A fitted model's guesses for materials that may not exist (not simulated directly):

formula & space group & system & theory & remark & result \\
\hline
amorphous Si$_{22.1}$Ta$_{7.2}$Sr$_{6.9}$O$_{52.9}$N$_{10.8}$ & - & - & ML-DFT-r2SCAN & a learned potential made the glass & predicted E$_{g}$ including tail states 3.07 eV \\
Sc3Fe5O12 & Ia-3d & - & ML-HSE06+D3 & without LO-TO splitting & highest phonon wavenumber at q = 0 (without LO–TO splitting) 776 cm-1 \\
Hf$_{10}$Hg$_{7}$O$_{6}$ & R3m & - & ML-DFT-r2SCAN & - & formation energy per atom -1.58 eV/atom \\
Ru$_{2}$O(PO$_{4}$)$_{2}$ & Cc & - & ML-DFT-HSE06 & - & clamped-ion dielectric permittivity ε(∞) 5.27 \\
Cs4BeP2 & R-3m & - & ML-DFT-HSE06 & - & clamped-ion dielectric permittivity ε(∞) 4.46 \\
double-layer NbMoTe$_{4}$ & - & - & ML-r2SCAN+rVV10 & this method failed a lab check & interlayer separation energy 0.374 J/m^2 \\
Mg$_{2}$NiCu$_{9}$ & R-3m & - & ML-DFT-r2SCAN & - & plasma frequency 5.75 eV \\
Ag$_{2}$In$_{2}$SeS$_{3}$ & C2 & Sn$_{\mathrm{In}}$ & ML-DFT-HSE06 & further charges may be stable & acceptor ionization energy (0/−) 1.51 eV \\
Cu(111) on B-ended HfB2(0001) (aluminium diboride structure) & - & - & ML-r2SCAN+rVV10 & this method failed a lab check & work of separation (WoS) 4.08 J/m^2 \\
argentic fluoride (AgF$_{2}$) & Pbca & (010)-oriented surface, from the bulk band edges & ML-DFT-HSE06 & - & E$_{vac}$ − E$_{VBM}$ 8.87 eV \\
titanium (Ti) & P6$_{3}$/mmc & dilute Al solute & ML-DFT-r2SCAN & - & solution energy referenced to the solute's elemental chemical potential -1.01 eV \\
FeGaTeO$_{6}$(0001) & P-31c & - & ML-DFT-r2SCAN & - & E$_{vac}$ − E$_{VBM}$ 8.14 eV \\
CsCuZrTe$_{3}$ & Cmcm & - & ML-r2SCAN+rVV10 & - & bulk modulus 30.9 GPa \\
Fm-3m Ca(111) on P63/mmc MoTe2(0001) & - & - & ML-r2SCAN+rVV10 with HSE06 band edges & this method failed a lab check & n-type Schottky barrier 0.34 eV \\
Y$_{2}$Ge$_{3}$ & P4/mbm & - & ML-DFT-r2SCAN & - & room-temperature resistivity 66 μΩ cm \\
Pt$_{12}$AlSn$_{11}$Te$_{12}$ & Cmmm & - & ML-r2SCAN+rVV10 & - & predicted bandgap 0.00 eV \\